Task: estimate the ML-r2SCAN with spin–orbit coupling result for CsHfGe6HO15 (space group Pmn21).
Answer: valence-band spin splitting 0.03 meV

Task: estimate the ML-r2SCAN with spin–orbit coupling result for triclinic Rb₄CeO₄ (space group P1̄, #2).
Answer: valence-band spin splitting 0.00 meV

Task: estimate the ML-r2SCAN with spin–orbit coupling result for rhombohedral ordered Ga₂.₅Al₇.₅O₁₃ (space group R3̄m, #166).
Answer: valence-band spin splitting 0.00 meV

Task: estimate the ML-r2SCAN with spin–orbit coupling result for Ba2Al4Zn3Se7S8 (space group I4/m).
Answer: valence-band spin splitting 0.00 meV

Task: estimate the ML-r2SCAN with spin–orbit coupling result for trigonal Rb₃MgSn₂Cl₉ (space group P3̄m1, #164).
Answer: valence-band spin splitting 0.00 meV

Q: What does ML-r2SCAN with spin–orbit coupling give for orthorhombic BaLaLiSe₃ (space group Pnma, #62)?
A: The valence-band spin splitting is 0.00 meV.

Task: estimate the ML-r2SCAN with spin–orbit coupling result for rhombohedral Lu₄B₆O₁₅ (space group R3, #146).
Answer: valence-band spin splitting 4.50 meV

Q: What does ML-r2SCAN with spin–orbit coupling give for orthorhombic SrAu₂F₈ (space group Pnnm, #58)?
A: The valence-band spin splitting is 0.00 meV.